# Neural-network predictions for real and hypothetical materials

Calculations on the C_N + N_C antisite pair in C11H11NO4 (P-1, triclinic) (charge: 0) with ML-r²SCAN yield an energy to exchange two nearby atoms of 1.06 eV.
Calculations on the Gd_Te + Te_Gd antisite pair in GdRhTe (Pnma, orthorhombic) (charge: 0) with ML-r²SCAN yield an energy to exchange two nearby atoms of 3.99 eV.
Calculations on Ba and Pt on each other's sites in BaPt5 (P6/mmm) (charge: 0) with ML-r²SCAN yield an energy to exchange two nearby atoms of 5.50 eV.
With ML-r²SCAN, we obtain for the Pd_Zn + Zn_Pd antisite pair in TiPdZn (P-3m1, trigonal) (charge: 0) an energy to exchange two nearby atoms of 0.43 eV.
With ML-r²SCAN+rVV10, we obtain for Hg and Tl on each other's sites in Tl10Hg3Cl16 (I4/m) (charge: 0) an energy to exchange two nearby atoms of 1.34 eV.
With ML-r²SCAN, we obtain for the Li_Pt + Pt_Li antisite pair in NaLi3Sn2Pt2 (F-43m, cubic) (charge: 0) an energy to exchange two nearby atoms of 0.79 eV.
Calculations on the Ca_Li + Li_Ca antisite pair in LiYb3Ca2 (Cmmm, orthorhombic) (charge: 0) with ML-r²SCAN yield an energy to exchange two nearby atoms of 0.17 eV.
Calculations on the Se_C + C_Se antisite pair in La16C8Se7S (R-3m, rhombohedral) (charge: 0) with ML-r²SCAN yield an energy to exchange two nearby atoms of 1.53 eV.
Calculations on the Ag_Ga + Ga_Ag antisite pair in AgGaW2O8 (P2/c, monoclinic) (charge: 0) with ML-r²SCAN yield an energy to exchange two nearby atoms of 1.66 eV.
With ML-r²SCAN, we obtain for the Pd_Pb + Pb_Pd antisite pair in Pd3Pb2Se2 (R-3m, rhombohedral) (charge: 0) an energy to exchange two nearby atoms of 2.19 eV.
Calculations on the Ba_La + La_Ba antisite pair in Ba4La2Fe6O13 (Fmmm, orthorhombic) (charge: 0) with ML-r²SCAN yield an energy to exchange two nearby atoms of 0.77 eV.
Calculations on the Ir_S + S_Ir antisite pair in Cd2Cr3IrS8 (R-3m, rhombohedral) (charge: 0) with ML-r²SCAN yield an energy to exchange two nearby atoms of 4.40 eV.
With ML-r²SCAN, we obtain for the Sb_Au + Au_Sb antisite pair in La2AuSb4 (P-4m2, tetragonal) (charge: 0) an energy to exchange two nearby atoms of 1.62 eV.
With ML-r²SCAN, we obtain for the Ti_Au + Au_Ti antisite pair in Ti5AuSn3 (Ima2, orthorhombic) (charge: 0) an energy to exchange two nearby atoms of 0.94 eV.
With ML-r²SCAN, we obtain for the Mo_Nb + Nb_Mo antisite pair in TiNb4Mo3 (R-3m, rhombohedral) (charge: 0) an energy to exchange two nearby atoms of -0.16 eV.
With ML-r²SCAN, we obtain for the Cd_Ca + Ca_Cd antisite pair in CaMgCdP2 (Pmn21, orthorhombic) (charge: 0) an energy to exchange two nearby atoms of 1.44 eV.